Compound	Symmetry	System	Method	Remark	Result
trigonal ScAl2F9 (0001) surface	P-3m1	from the bulk band edges	ML-r2SCAN	-	VBM depth below vacuum 11.52 eV
junction between AlxGa1−xN (x = 0.5625) and In0.3125Al0.4375Ga0.25N (substrate: GaN(0001))	-	-	ML-HSE06 + spin-orbit coupling	this method failed a lab check	ΔE_v (Al0.5625Ga0.4375N relative to In0.3125Al0.4375Ga0.25N) -0.44 eV
orthorhombic ZnGaON	Pca2_1	C atom occupying a N lattice site	ML-HSE06	further charges may be stable	charge-state transition level (−/0) referenced to the VBM 1.35 eV
junction between InxGa1−xSb (x = 0.4375) and In0.0625Al0.9375P0.0625Sb0.9375 (substrate: InAs(001))	-	-	ML-HSE06 + spin-orbit coupling	this method failed a lab check	ΔE_c (In0.0625Al0.9375P0.0625Sb0.9375 relative to In0.4375Ga0.5625Sb) 0.49 eV
trigonal ZnBe2Te3	P3_1	Be on the Zn site	ML-HSE06	further charges may be stable	charge-state transition level (0/+) referenced to the VBM 0.01 eV
BaF2(110)–Sb(0001) interface	-	-	ML-r2SCAN+rVV10 with HSE06 band edges	-	Schottky barrier Φ_n 4.93 eV
monolayer SnO on VSe2	-	-	ML-r2SCAN+rVV10	-	unrelaxed work of adhesion 0.24 J m-2
orthorhombic ordered K0.75Rb0.25SbO3	Pmmm	-	ML-r2SCAN+rVV10	-	shear modulus 77 GPa
tetragonal LaIrSiN	P4/nmm	neutral N vacancy, N-rich	ML-r2SCAN	-	E_form 2.91 eV
Rb3Hf6Tl7O18	R3m	-	ML-r2SCAN	-	CBM effective mass 0.61 m_0
MgGeAs2(001) [I-42d]/CuSbS2(001) [Pnma] junction	-	-	ML-r2SCAN+rVV10	this method failed a lab check	W_sep 0.86 J m-2
Si0.6Sn0.4O1.22N0.52/4H-SiC stack	-	-	ML-r2SCAN with hybrid band edges	a learned potential made the glass; this method failed a lab check	ΔE_c (barrier for electrons) 0.05 eV
Ta3N5(110)–Sn(100) interface	-	-	ML-r2SCAN+rVV10 with HSE06 band edges	-	Schottky barrier Φ_n 0.25 eV
Pm-3m ScAl3(111) on Fd-3m PrMg2(111)	-	-	ML-r2SCAN+rVV10	this method failed a lab check	W_sep 2.13 J m-2
Y5Si3 on top of InAs(100)	-	-	ML-r2SCAN	-	specific interfacial energy -1.13 J m-2
tetragonal Sc2Ge	I4/mmm	-	ML-r2SCAN	-	formation energy -0.71 eV/atom
triclinic PdFe4Ga (010) surface	P-1	-	ML-r2SCAN	-	surface energy γ 1.83 J m-2
a-SiO2/a-HfO2 heterostructure with a ternary oxide interlayer of 50 cation% Ga and 50 cation% Yb	-	-	ML-r2SCAN	a learned potential made the glass; this method failed a lab check; the HfO2 is largely crystalline	V_th shift -0.069 V
orthorhombic BaMgPt2O6	Cmcm	-	ML-HSE06	-	optical permittivity ε_opt 4.43
rhombohedral AgCr2Se4 (10-11) surface	R-3m	-	ML-r2SCAN	-	electron work function 5.40 eV
cubic Zn8Se7O	F-43m	diffusion of interstitial Zn, ion charge: 2, path: the easiest	ML-r2SCAN on a learned potential's paths	-	migration energy ΔE_m 0.59 eV
orthorhombic CsCuPu2S4 (131) surface	Cmcm	from the bulk band edges	ML-r2SCAN	-	VBM depth below vacuum 3.67 eV
monoclinic Si2TiO6 (211) surface	P2_1/c	-	ML-r2SCAN	-	VBM depth below vacuum 7.98 eV
N2TcAl	Fm-3m	(210) surface	ML-r2SCAN	-	electron work function 4.13 eV
monoclinic Ba3Pm4Mn3O13	P2_1	-	ML-r2SCAN	4f levels left out	estimated band-gap energy 0.75 eV
monoclinic ZnGa2S4	P2/c	neutral Ga vacancy, Ga-rich	ML-r2SCAN	-	E_form 4.38 eV
TbO1.29N0.14/GaAs stack	-	-	ML-r2SCAN with hybrid band edges	a learned potential made the glass; this method failed a lab check; 4f levels left out	ΔE_c (barrier for electrons) 1.56 eV
Cs2SrTaO4F	P4/nmm	Cs and O on each other's sites, charge: 0	ML-r2SCAN	-	site-exchange energy for two neighboring atoms 5.93 eV
monoclinic Ca2LaWO6	P2_1/m	-	ML-r2SCAN+U	-	CBM effective mass 1.83 m_0
orthorhombic Na2CuTaSe4	Fddd	(Na_Ta + Ta_Na) defect complex, charge: 0	ML-r2SCAN	-	site-exchange energy for two neighboring atoms 2.92 eV
MoSSe monolayer (Se side down) on a Ru(0001) electrode	-	-	ML-r2SCAN+rVV10	-	unrelaxed work of adhesion 1.45 J m-2
orthorhombic Co2C	Pnnm	-	ML-PBEsol	-	shear modulus 121 GPa